| Compound | Space group | Case | Theory | Remark | Result |
|---|---|---|---|---|---|
| β-Ga2O3/β-Al1.5Ga0.5O3 on β-Ga2O3(010) | - | - | an ML model of a dielectric-dependent hybrid + SOC | this method failed a lab check | conduction band offset of β-Al₁.₅Ga₀.₅O₃ with respect to β-Ga₂O₃ 1.46 eV |
| a-Al₀.₆Si₀.₄O₁.₀₃N₀.₄₄ gate dielectric on GaN | - | - | ML-r2SCAN with hybrid band edges | a learned potential made the glass; this method failed a lab check | electron tunneling barrier 2.76 eV |
| Sc₅La₃Ba₂Se₁₄ | Cmc2₁ | - | ML-r²SCAN | - | effective mass (holes) 0.80 m₀ |
| Al₂Mg₈Ge | F4̄3m | - | ML-r²SCAN | - | bulk modulus K 47.7 GPa |
| InNa₅Se₄(111) slab | Pbca | - | ML-r²SCAN | - | E_vac − E_VBM 4.05 eV |
| SnCrF₇(101̄) slab | P2₁ | from the bulk band edges | ML-r2SCAN+U | - | E_vac − E_VBM 9.54 eV |
| Al2Fe7Pt6O25 | C2/m | (111) surface | ML-r2SCAN+U | - | E_vac − E_VBM 6.07 eV |
| amorphous Si70Te30 oxynitride with 52% N | - | - | ML-r2SCAN+rVV10 | a learned potential made the glass | mass per unit volume 3.75 g/cm3 |